These calculated values have been blurred a little, so none is exact.

Checked the approximate HSE06 (-1/0) defect level above the top of the valence band for the La-La pair (La_Zr–La_Zr) in zircon (ZrSiO4) and got about 0.58 eV.
Within the approximate PBE0 approximation, the (-2/-1) defect level above the top of the valence band for the O-Zr pair (O_i–Zr_Si) in α-quartz silicon dioxide takes the value 4.8 eV.
We report the approximate HSE06 (-1/0) defect level above the top of the valence band for the vacancy-As pair (V_Si–As_Si) in zinc-blende Si0.5Ge0.5 (chemically ordered alloy) (remark: As_Si–v_Si(0) can rearrange into a lower defect; As_Si–v_Si(-1) can rearrange into a lower defect) as about 1.1 eV.
Approximate r2SCAN (0/+3) defect level above the top of the valence band for the N-F pair (N_O–F_O) in monoclinic hafnium dioxide: 0.44 eV.
Approximate PBE0 (-4/-2) defect level above the top of the valence band for the Sr-Sr pair (Sr_Hf–Sr_Hf) in ordered Hf0.5Zr0.5O2 (Pc, chemically ordered alloy) (remark: Sr_Hf–Sr_Hf(-4) can rearrange into a lower defect): 2.40 eV.
For Si on In's site next to Zn on In's site in bixbyite In2O3 (Ia-3), the (0/+1) defect level above the top of the valence band at the approximate HSE06 level of theory is about 0.75 eV.
If you need the (-1/+1) defect level above the top of the valence band for the vacancy-Ti pair (V_O–Ti_Hf) in hafnium dioxide (Pca21), approximate PBE0 gives 4.84 eV.
In the case of the Ti-Ga pair (Ti_Mg–Ga_Mg) in rock-salt magnesia, the (+1/+2) defect level above the top of the valence band from approximate PBE0 is about 4.91 eV.
Estimated (-3/-1) defect level above the top of the valence band for the Si-La pair (Si_Hf–La_Hf) in ferroelectric orthorhombic hafnium dioxide (remark: some electrons of La_Hf–Si_Hf(-3) may be the host's own) (approximate PBE0): 5.74 eV.
Modelling Mg on Sc's site next to Mg on Sc's site in cubic Sc2O3 (Ia-3) (remark: the host may rearrange around Mg_Sc–Mg_Sc(+1)) with approximate r2SCAN, one finds that the (0/+1) defect level above the top of the valence band is 0.7 eV.
Q: What is the approximate r2SCAN (-1/0) defect level above the top of the valence band for the Mg-Ca pair (Mg_Al–Ca_Al) in α-aluminium oxide? A: about 0.40 eV.
According to approximate r2SCAN, the (+2/+3) defect level above the top of the valence band for the C-C pair (C_Al–C_Al) in alpha-aluminium oxide (R-3c) equals about -0.60 eV.
Based on approximate HSE06, the (0/+1) defect level above the top of the valence band for F on O's site next to Sn on Si's site in α-quartz SiO2 (P3221) is estimated at about 3.9 eV.
As for an oxygen divacancy (V_O–V_O) in bixbyite yttrium(III) oxide, the (0/+1) defect level above the top of the valence band with approximate r2SCAN comes out at about 4.1 eV.
The (+1/+2) defect level above the top of the valence band obtained with approximate r2SCAN for a C monovacancy in 3C-carborundum is about 0.92 eV.
Next is the vacancy-Hf pair (V_Ga–Hf_Ga) in monoclinic gallia (remark: the host may rearrange around Hf_Ga–v_Ga(+1); Hf_Ga–v_Ga can rearrange into a lower defect), where approximate HSE06 puts the (0/+1) defect level above the top of the valence band at 0.6 eV.
For a zinc–oxygen divacancy (V_Zn–V_O) in B4 zinc(II) oxide, the approximate HSE06 (0/+1) defect level above the top of the valence band is 0.5 eV.
